Estimates for ideal, clean interfaces

Compound, Method, Remark, Work of separation [J m⁻²]
hexagonal NiSb(10-10) deposited on cubic ScAl3(111), ML-estimated r2SCAN+rVV10, -, 1.48
cubic SrPd2(111) deposited on cubic ScPd3(111), ML-estimated r2SCAN+rVV10, -, 2.53
L12 ScRh3(100) deposited on cubic TiC(100), ML-estimated r2SCAN+rVV10, -, 3.49
cation-ordered rock-salt Li3NbO4(110) deposited on cubic NaBr(110), ML-estimated r2SCAN+rVV10, -, 0.49
Pd(001) on IrO2(100) (rutile type), ML-estimated r2SCAN+rVV10, "this method has passed no lab check, and failed one on pairs that react", 2.49
L21 Co2FeAl(110) deposited on orthorhombic CaTiO3(100), ML-estimated r2SCAN+rVV10, this method failed a lab check: work of separation, 1.44
I4/m Hf5Te4(110) on Fm-3m TiC(100), ML-estimated r2SCAN+rVV10, -, 1.36
monoclinic TaAs2(10-1) deposited on rock-salt InTe(100), ML-estimated r2SCAN+rVV10, -, 0.71
orthorhombic Sr2Ta2O7(010) deposited on half-Heusler VFeSb(110), ML-estimated r2SCAN+rVV10, -, 1.08
orthorhombic Ir2Si(001) deposited on orthorhombic Ag3Sn(100), ML-estimated r2SCAN+rVV10, -, 2.53
cubic GaN(100) deposited on cubic InSb(110), ML-estimated r2SCAN+rVV10, -, 2.29
monoclinic Nb2Se(100) deposited on cubic Co2MnSi(110), ML-estimated r2SCAN+rVV10, -, 2.55
tetragonal NbAs(101) deposited on orthorhombic ZrTe5(010), ML-estimated r2SCAN+rVV10, -, 0.74
hexagonal Sr(10-11) deposited on tetragonal Ta3B2(110), ML-estimated r2SCAN+rVV10, -, 2.29
Sb(0001) on Ni2B(101) (CuAl2 type), ML-estimated r2SCAN+rVV10, "this method has passed no lab check, and failed one on pairs that react", 1.93
cubic PrB6(111) deposited on hexagonal PbI2(0001) [4H polytype], ML-estimated r2SCAN+rVV10, this method failed a lab check: work of separation, 0.27
Cu3Au(111) on MoSi-ended Mo3Si(001) (A15 type), ML-estimated r2SCAN+rVV10, "this method has passed no lab check, and failed one on pairs that react", 3.47
NiAl(110) on TaB(101) (CrB type), ML-estimated r2SCAN+rVV10, "this method has passed no lab check, and failed one on pairs that react", 3.5
hexagonal WN(10-10) deposited on orthorhombic Sb2Se3(101), ML-estimated r2SCAN+rVV10, this method failed a lab check: work of separation, 0.41
TaN(10-10) [P-62m] deposited on orthorhombic Cu2GeTe3(010), ML-estimated r2SCAN+rVV10, -, 2.14
P-3m1 Sc2C(0001) on I-42d CuInSe2(101), ML-estimated r2SCAN+rVV10, this method failed a lab check: work of separation, 2.45
rhombohedral Ti8C5(01-12) deposited on cubic NiMnSb(100), ML-estimated r2SCAN+rVV10, -, 3.52
tetragonal MoSi2(001) deposited on orthorhombic Cs2P3(001), ML-estimated r2SCAN+rVV10, this method failed a lab check: work of separation, 0.38
monoclinic V2Se9(110) deposited on rhombohedral LaCuO2(01-12), ML-estimated r2SCAN+rVV10, -, 0.52